Within ML-HSE06, La on Ba's site in BaF2 [Fm-3m] (remark: further charges may be stable) is found to have a transition level below conduction band (+1/0) of 0.92 eV.

NbCoB [P-62m] was studied in ML-r2SCAN, where its reflectance (650 nm) equals 55.4 %.